Approximate values from a learned model for materials that may not exist (not calculations)

We ran ML-DFT (r2SCAN) on NaMn$_{2}$(PO$_{4}$)(P$_{2}$O$_{7}$) (space group C2) and found that its maximum local moment m$_{max}$ is 3.30 Bohr magnetons.